Surrogate-model predictions

{"formula": "hexagonal Ti₂AlC(0001) on monoclinic ZnSiO₃(100)", "xc": "ML-r²SCAN+rVV10", "remark": "this method failed a lab check: work of separation", "ideal work of separation (W_sep) [J/m^2]": 2.77}
{"formula": "hexagonal LaGa₂(101̄2) on hexagonal AlB₂(101̄2)", "xc": "ML-r²SCAN+rVV10", "ideal work of separation (W_sep) [J/m^2]": 2.24}